Estimated by a model fitted to DFT

Within ML-predicted HSE06, a defect pair of a F substitutional on O and an interstitial N atom in monoclinic zirconia (remark: shallow levels aren't counted) is found to have a (0/-1) CTL above the VBM of 3.23 eV.
Within ML-estimated HSE06, a defect pair of an Ag substitutional on Ga and an Al substitutional on Ga in wurtzite gallium nitride [P63mc, No. 186] (remark: shallow levels aren't counted) is found to have a (0/-1) CTL above the VBM of 0.9 eV.
A defect pair of a Be substitutional on Hf and an Y substitutional on Hf in monoclinic hafnium oxide [P21/c, No. 14] was studied in estimated HSE06 (remark: shallow levels aren't counted), where its (0/-1) CTL above the VBM equals 0.98 eV.
Within ML-estimated HSE06, a defect pair of a Ga substitutional on Al and a Nb substitutional on Al in 2H-aluminum nitride (remark: shallow levels aren't counted) is found to have a (0/-1) CTL above the VBM of 5.25 eV.